Estimated by a model fitted to DFT

| Crystal | Theory | Remark | Work of separation [J/m²] |
|---|---|---|---|
| cubic TiN (100) with a B2 VTc (111) overlayer | surrogate r2SCAN+rVV10 | - | 2.73 |
| tetragonal NbPd3 (112) with a fcc Ag (111) overlayer | surrogate r2SCAN+rVV10 | - | 3.07 |
| rhombohedral RbLaSe2 (10-14) with an α-Ti3SiC2 (0001) overlayer | surrogate r2SCAN+rVV10 | this method failed a lab check: work of separation | 1.43 |
| C2/c SrAl4O7(100) on P63mc BeO(10-10) | surrogate r2SCAN+rVV10 | - | 0.98 |
| cubic CoO (100) with a cubic CdS (100) overlayer | surrogate r2SCAN+rVV10 | - | 0.96 |
| cubic SrTiO3 (100) with an orthorhombic Bi2TeO6 (010) overlayer | surrogate r2SCAN+rVV10 | - | 1.64 |
| cubic FeNi3 (110) with a tetragonal Hf5Te4 (100) overlayer | surrogate r2SCAN+rVV10 | - | 2.61 |
| Y2SiO5 (−111) with an Os (0001) overlayer | surrogate r2SCAN+rVV10 | this method failed a lab check: a work of adhesion's change between two substrates | 1.3 |
| P63/mmc La(0001) on Fddd Sc2S3(001) | surrogate r2SCAN+rVV10 | this method failed a lab check: work of separation | 1.93 |
| C2/m Nb6C5(021) on P4/mmm FePt(101) | surrogate r2SCAN+rVV10 | - | 2.86 |
| hexagonal Hf (10-10) with a tetragonal Fe2B (001) overlayer | surrogate r2SCAN+rVV10 | - | 4.44 |
| rhombohedral RbYS2 (0001) with a tetragonal Ti2N (110) overlayer | surrogate r2SCAN+rVV10 | this method failed a lab check: work of separation | 0.8 |
| cubic NaF (100) with a trigonal BaMg2P2 (0001) overlayer | surrogate r2SCAN+rVV10 | - | 0.53 |
| cubic ThN (100) with a monoclinic Ta2Se3 (10-1) overlayer | surrogate r2SCAN+rVV10 | - | 1.49 |
| Fm-3m NbN(100) on Pm-3m TaIr3(100) | surrogate r2SCAN+rVV10 | - | 3.79 |
| CdSb-type ZnAs (100) with a hexagonal TiSe (10-10) overlayer | surrogate r2SCAN+rVV10 | this method failed a lab check: work of separation | 0.81 |
| hexagonal Ti2AlC (0001) with a tetragonal CuAu (110) overlayer | surrogate r2SCAN+rVV10 | - | 4.41 |
| cubic Ar (100) with a tetragonal Hf3Ge2 (100) overlayer | surrogate r2SCAN+rVV10 | this method failed a lab check: work of separation | 0.2 |
| bcc V (100) with a hexagonal Pd2Ge (10-10) overlayer | surrogate r2SCAN+rVV10 | - | 4.09 |
| Y2Si2O7 (111) with a Cr (110) overlayer | surrogate r2SCAN+rVV10 | this method failed a lab check: a work of adhesion's change between two substrates | 1.58 |
| bcc Nb (111) with a cubic La (111) overlayer | surrogate r2SCAN+rVV10 | - | 2.82 |
| hexagonal Ti (0001) with a cubic LaPb3 (111) overlayer | surrogate r2SCAN+rVV10 | - | 2.56 |
| Immm Sr2PdO3(001) on P-62m CaAgAs(0001) | surrogate r2SCAN+rVV10 | - | 0.8 |
| Cmcm Pd3Te2(021) on P-3m1 Ag2BaS2(0001) | surrogate r2SCAN+rVV10 | this method failed a lab check: work of separation | 1.02 |